About these data: all values are estimated by a machine-learned model of the named method and are neither calculated nor measured. Some random noise has been added.

If estimated r2SCAN is used for W (bcc) on Si(111) with one Sn atom in place of a host Si atom at the interface (remark: an idealized interface), the resulting dopant segregation energy is 0.1 eV.
If you need the interfacial segregation energy for an extra Li atom between lattice sites located at the Si(001)/YGe boundary (remark: an idealized interface), estimated r2SCAN gives -0.86 eV.
Within estimated r2SCAN, the bulk-to-interface transfer energy (dopant energy at the best interface site minus that in the semiconductor) for the Cl interstitial at the junction of Rh2Ge and Si(001) (remark: an idealized interface) comes to about -3.3 eV.
Estimated r2SCAN interfacial dopant segregation energy for Sn on a host lattice site placed at the Y2In-on-Si(001) interface (remark: an idealized interface): -0.2 eV.
Our estimated r2SCAN estimate of the interfacial segregation energy for an extra Zr atom between lattice sites at the boundary between Si(111) and a film of Ni3Ge (Cu3Au type) (remark: an idealized interface) is -2.1 eV.
